Machine-learning estimates, not calculations

- polar orthorhombic hafnium dioxide, Coᵢ migration, charge state +1: estimated r²SCAN migration barrier 1.99 eV